- a-(Ta2O5)0.388(SiO2)0.507(Y2O3)0.104: ML-r²SCAN+rVV10 (remark: a learned potential made the glass) formation energy per atom -3.11 eV/atom
- a-Si0.74Zr0.26O1.83N0.12: ML-r²SCAN+rVV10 (remark: a learned potential made the glass) formation energy per atom -2.98 eV/atom
- amorphous Sb21Ga5Sn64Te10: ML-r²SCAN+rVV10 (remark: a learned potential made the glass) formation energy per atom 0.08 eV/atom
- W64Ni36 metallic glass (at.%): ML-r²SCAN (remark: a learned potential made the glass) formation energy per atom 0.28 eV/atom
- amorphous Fe42Si40B18: ML-r²SCAN (remark: a learned potential made the glass) formation energy per atom 0.03 eV/atom
- a-(ZnO)0.772(WO3)0.169(In2O3)0.058: ML-r²SCAN+rVV10 (remark: a learned potential made the glass) formation energy per atom -1.77 eV/atom
- a-(Al2O3)0.235(BaO)0.42(SiO2)0.222(CaO)0.123: ML-r²SCAN+rVV10 (remark: a learned potential made the glass) formation energy per atom -3.24 eV/atom
- a-Hf0.57Al0.43O1.13N0.44: ML-r²SCAN+rVV10 (remark: a learned potential made the glass) formation energy per atom -2.93 eV/atom
- a-Pb4Te8Se88 (at.%): ML-r²SCAN+rVV10 (remark: a learned potential made the glass) formation energy per atom 0.08 eV/atom
- a-(Al2O3)0.7(Nb2O5)0.3: ML-r²SCAN+rVV10 (remark: a learned potential made the glass) formation energy per atom -3.09 eV/atom
- a-Ge20Si17B35S28 (at.%): ML-r²SCAN+rVV10 (remark: a learned potential made the glass) formation energy per atom -0.15 eV/atom
- a-(HfO2)0.35(CaO)0.339(BaO)0.219(Ta2O5)0.093: ML-r²SCAN+rVV10 (remark: a learned potential made the glass) formation energy per atom -3.41 eV/atom
- glassy SiLaBON (28.5 at.% Si, 4.2 at.% La, 2.5 at.% B, 60.3 at.% O and 4.5 at.% N): ML-r²SCAN+rVV10 (remark: a learned potential made the glass) formation energy per atom -2.87 eV/atom
- a-(TiO2)0.76(BaO)0.19(SiO2)0.05: ML-r²SCAN+rVV10 (remark: a learned potential made the glass) formation energy per atom -3.35 eV/atom
- amorphous Si73B22Al5 oxide: ML-r²SCAN+rVV10 (remark: a learned potential made the glass) formation energy per atom -2.89 eV/atom
- amorphous Sr28Hf28Si27Y17 oxide: ML-r²SCAN+rVV10 (remark: a learned potential made the glass) formation energy per atom -3.47 eV/atom
- a-Si67C33 (density 2.298 g/cm³): ML-r²SCAN+rVV10 (remark: a learned potential made the glass) formation energy per atom 0.33 eV/atom
- a-Sn17Ge27Te14Se42 (at.%): ML-r²SCAN+rVV10 (remark: a learned potential made the glass) formation energy per atom -0.18 eV/atom
- a-B0.58Al0.42O1.02N0.32: ML-r²SCAN+rVV10 (remark: a learned potential made the glass) formation energy per atom -2.34 eV/atom
- amorphous Ge21Se69Te10: ML-r²SCAN+rVV10 (remark: a learned potential made the glass) formation energy per atom -0.10 eV/atom
- a-(WO3)0.617(Nb2O5)0.191(SiO2)0.148(Al2O3)0.043: ML-r²SCAN+rVV10 (remark: a learned potential made the glass) formation energy per atom -2.48 eV/atom
- a-As27Te42Se13S18 (at.%): ML-r²SCAN+rVV10 (remark: a learned potential made the glass) formation energy per atom 0.05 eV/atom
- amorphous La74Si14Ti12 oxide: ML-r²SCAN+rVV10 (remark: a learned potential made the glass) formation energy per atom -3.62 eV/atom
- amorphous Nb74Mo26 oxide: ML-r²SCAN+rVV10 (remark: a learned potential made the glass) formation energy per atom -2.68 eV/atom